# Learned estimates of DFT results for possibly hypothetical materials (not calculations)

compound; symmetry; system; method; energy cost of swapping two nearby atoms [eV]
BaThPd2P2; P6_3/mmc; interchange of one Pd atom and one Th atom, charge: 0; ML-r2SCAN; 4.5
Hf2TeO6; I4/mmm; interchange of one Hf atom and one Te atom, charge: 0; ML-r2SCAN; 0.5